ML estimates

crystal, space group, case, functional, remark, result
BiOCl(001) [P4/nmm] deposited on BaMg2P2(0001) [P-3m1], -, -, ML-r²SCAN+rVV10, this method failed a lab check, work of separation 0.4 J/m²
Hf3Tc2Pd, No. 123, (103) surface, ML-r²SCAN, -, surface energy 2.3 J/m²
"ScB12 deposited on Si(111), with interfacial Ge", -, -, ML-r²SCAN, -, interface energy 1.3 J/m²
Co4N, No. 64, -, ML-r²SCAN, -, plasma frequency 2.9 eV
CaBi2O4, No. 12, Mg incorporated on the Ca sublattice (Mg_{Ca}), ML-HSE06, further charges may be stable, transition level above valence band (+1/0) 0.4 eV
PtN2S2, No. 12, interstitial H (H_{i}), ML-r²SCAN+rVV10 with HSE06 band edges, further charges may be stable, transition level above valence band (+1/0) 1.6 eV
NbAsSe glass (atomic ratio Nb:As:Se = 38:41:21), -, -, ML-r²SCAN with HSE06's shift, a learned potential made the glass; this method failed a lab check, estimated Tauc gap 2.0 eV
"RbF(100) [Fm-3m] with a MgS(100) [Fm-3m] overlayer, coincidence cell 2", -, -, ML-r²SCAN+rVV10 with HSE06 band edges, -, valence offset (film less substrate) 4.1 eV